{"compound": "tetragonal BaTe2(112) on top of trigonal MgBr2(0001)", "method": "ML-r2SCAN+rVV10", "remark": "this method failed a lab check", "work of separation (WoS) [J/m2]": 0.23}
{"compound": "single-layer MoSSe (S side down) contacted by Ir(111)", "method": "ML-r2SCAN+rVV10", "Wad (unrelaxed) [J/m2]": 1.41}
{"compound": "Ta2MoN5", "space_group": "P21/c", "system": "(10-1) surface", "method": "ML-r²SCAN", "E_ads(O) from r2SCAN [eV]": 0.13}
{"compound": "Cd8P3H4N", "space_group": "Cm", "method": "ML-r²SCAN", "estimated bandgap energy [eV]": 0.46}
{"compound": "Cu2Tl4Cs2Ge2Se6S", "space_group": "P-1", "method": "ML-r2SCAN+rVV10", "hole effective mass [m_0]": 1.65}
{"compound": "CaY2Zr6N9", "space_group": "C2/m", "method": "ML-r²SCAN", "rigidity modulus [GPa]": 160}
{"compound": "InxAl1−xSb (x = 0.25)/InxAl1−xSb (x = 0.625) heterojunction, strained to InAs0.1875Sb0.8125 (001)", "method": "ML-HSE06 + spin-orbit coupling", "remark": "this method failed a lab check", "ΔEc (In0.625Al0.375Sb relative to In0.25Al0.75Sb) [eV]": -0.34}
{"compound": "amorphous Ti48In33Cu19 oxide", "method": "ML-r2SCAN+rVV10", "remark": "a learned potential made the glass", "energy of formation from the elements [eV atom⁻¹]": -2.59}
{"compound": "AlKRb2P2", "space_group": "Ibam", "system": "evaluated at temperature T = 300 K", "method": "ML-r2SCAN+rVV10", "lattice thermal conductivity without isotope scattering [W/(m·K)]": 1.67}
{"compound": "cubic CoSi(110) on top of tetragonal Na2HgO2(110)", "method": "ML-r2SCAN+rVV10", "remark": "this method failed a lab check", "work of separation (WoS) [J/m2]": 1.63}
{"compound": "Ga2BaAlZr2", "space_group": "Pmma", "method": "ML-r²SCAN", "rigidity modulus [GPa]": 36.9}
{"compound": "PaLiSr2S6", "space_group": "P4_2/mnm", "system": "Cl_Pa defect", "method": "ML-DD-RSH-CAM", "remark": "further charges may be stable", "trap level Et − Ev (+/0) [eV]": 1.00}
{"compound": "ZnMg3Se4", "space_group": "P-43m", "system": "Ta_Zn defect", "method": "ML-HSE06", "remark": "further charges may be stable", "trap level Et − Ev (+/0) [eV]": 2.69}
{"compound": "Te–Se glass (35 at.% Te and 65 at.% Se)", "method": "ML-r2SCAN with HSE06's shift", "remark": "a learned potential made the glass; this method failed a lab check", "estimated optical band gap Eg from the Tauc plot [eV]": 0.89}
{"compound": "hexagonal MoTe2(0001)/cubic CaF2(110) heterostructure", "method": "ML-r2SCAN+rVV10 with HSE06 band edges", "ΔEv (MoTe2 relative to CaF2) [eV]": 3.86}
{"compound": "ZnF2", "space_group": "P4_2/mnm", "system": "fluorine hopping between interstitial positions, ion charge: -1, path: the easiest", "method": "ML-r2SCAN on a learned potential's paths", "migration energy ΔEm [eV]": 0.03}
{"compound": "Tl3BSe3", "space_group": "P2_1/m", "system": "Zr_B defect", "method": "ML-r2SCAN+rVV10 with HSE06 band edges", "remark": "further charges may be stable", "acceptor ionization energy (0/-) [eV]": 1.01}
{"compound": "Fm-3m LiCl(100) on P-3m1 BaMg2Bi2(0001)", "method": "ML-r2SCAN+rVV10 with HSE06 band edges", "ΔEv (LiCl relative to BaMg2Bi2) [eV]": -4.93}
{"compound": "NbAg3O4", "space_group": "P4_122", "method": "ML-r²SCAN", "estimated bandgap energy [eV]": 1.23}
{"compound": "amorphous Sb47Mg27La26 oxide", "method": "ML-HSE06", "remark": "a learned potential made the glass", "estimated bandgap with tail states [eV]": 4.26}
{"compound": "beryllium in palladium at 600 K", "method": "ML-r²SCAN", "Gibbs free energy of grain boundary segregation [eV]": -0.53}
{"compound": "TiIn2Se5", "space_group": "P2_1/c", "system": "(10-4) surface plane", "method": "ML-r²SCAN", "surface energy per unit area [J/m2]": 0.23}
{"compound": "V2WO8", "space_group": "C2/m", "method": "ML-HSE06", "estimated bandgap energy [eV]": 2.28}
{"compound": "SrAl2(SeO3)4", "space_group": "P-1", "method": "ML-HSE06", "estimated bandgap energy [eV]": 5.86}
{"compound": "SnBa2SbAs4", "space_group": "P-3m1", "method": "ML-r2SCAN+rVV10", "rigidity modulus [GPa]": 22.5}
{"compound": "ThLi2K2Se4", "space_group": "C2/m", "method": "ML-r2SCAN+rVV10", "ΔHf [eV atom⁻¹]": -1.70}
{"compound": "NiMg3H4F12", "space_group": "P1", "method": "ML-r2SCAN+U+rVV10", "hole effective mass [m_0]": 23.9}
{"compound": "Cr4Si7", "space_group": "P-4c2", "system": "(201) surface plane", "method": "ML-r²SCAN", "surface energy per unit area [J/m2]": 2.09}
{"compound": "CdS1−xSex (x = 0.8125)/CdS1−xSex (x = 0.9375) heterojunction, strained to GaSb (001)", "method": "ML-HSE06 + spin-orbit coupling", "remark": "this method failed a lab check", "ΔEc (CdS0.0625Se0.9375 relative to CdS0.1875Se0.8125) [eV]": -0.01}
{"compound": "Te4PdZnIn10", "space_group": "Immm", "method": "ML-r²SCAN", "rigidity modulus [GPa]": 13.7}
{"compound": "Al2Ag3Zr2", "space_group": "Cmmm", "system": "(110) surface plane", "method": "ML-r²SCAN", "ΔE_HCOO* (r2SCAN) [eV]": -3.21}
{"compound": "ZrTiLaOx glass (Zr:Ti:La = 55:31:14)", "method": "ML-r2SCAN with HSE06's shift", "remark": "a learned potential made the glass; this method failed a lab check", "estimated optical band gap Eg from the Tauc plot [eV]": 4.44}